Estimated by a model fitted to DFT

rhombohedral CsGeI₃ (112̄0) grown on cubic Na₂Se (110)
functional: ML-estimated r²SCAN+rVV10
interface separation energy: 0.38 J/m2

anti-PbCl2-type Cs₂S (100) grown on orthorhombic NaAlF₄ (010)
functional: ML-estimated r²SCAN+rVV10
interface separation energy: 0.33 J/m2

Sn-terminated 211 MAX-type Zr₂SnC (0001)–K (110) interface
functional: ML-estimated r²SCAN+rVV10
remark: this method has passed no lab check, and failed one on pairs that react
work of interfacial separation per unit area: 1.42 J/m2

fcc Cu (110) grown on wurtzite-derived Zn₂PN₃ (100)
functional: ML-estimated r²SCAN+rVV10
remark: this method failed a lab check: work of separation
interface separation energy: 1.69 J/m2

hexagonal Pt₂Si₃ (101̄0) grown on orthorhombic SrRuO₃ (010)
functional: ML-estimated r²SCAN+rVV10
interface separation energy: 2.22 J/m2

fcc Pd (111) grown on tetragonal ZnF₂ (101)
functional: ML-estimated r²SCAN+rVV10
remark: this method failed a lab check: work of separation
interface separation energy: 0.84 J/m2

Pm-3m ScPt(110) on R-3m RbNdO2(0001)
functional: ML-estimated r²SCAN+rVV10
remark: this method failed a lab check: work of separation
interface separation energy: 0.42 J/m2

R-3m Bi(01-12) on P42/mnm MoO2(100)
functional: ML-estimated r²SCAN+rVV10
interface separation energy: 0.49 J/m2